formula & symmetry & method & estimated VBM–CBM gap [eV] \\
\hline
Li$_{2}$Pd$_{3}$O$_{4}$ & #9 & ML-GW (G₀W₀@r2SCAN) & 1.54 \\
Ba$_{3}$ZrBePt$_{2}$S$_{8}$ & #15 & ML-hybrid DFT (HSE06) & 2.01 \\
Hf$_{2}$ZrF$_{12}$ & #25 & ML-hybrid DFT (HSE06) & 8.00 \\
Sr$_{2}$CaS$_{3}$O$_{12}$ & #69 & ML-HSEsol & 7.68 \\